Q: What does ML-HSE06 on a learned potential's paths give for O vacancy diffusion in La2O3 (Ia-3, No. 206) (ion charge: -2, path: the easiest)?
A: The migration barrier is 0.7 eV.

Q: What does an ML model of a dielectric-dependent hybrid + SOC give for the junction between Ba0.5Pb0.5Zr0.5Ge0.5O3 and calcium stannate, strained to Sr0.5Pb0.5TiO3 (001) (remark: this method failed a lab check)?
A: The CBM of CaSnO3 relative to Ba0.5Pb0.5Zr0.5Ge0.5O3 is -0.5 eV.